Neural-network predictions (not calculations).

We ran ML-r2SCAN on non-crystalline B0.58H0.18C0.17Si0.07 (2.239 g/cm3) (remark: a learned potential made the glass) and found that its zero-frequency dielectric constant is 13.3. We ran ML-r2SCAN on non-crystalline B0.54Y0.26Hf0.2O1.6 (remark: a learned potential made the glass) and found that its zero-frequency dielectric constant is 10.7.